Q: What does ML-DFT-r2SCAN give for the (021) Ca2OSe surface in #12 (from the bulk band edges)?
A: The ionization potential is 4.6 eV.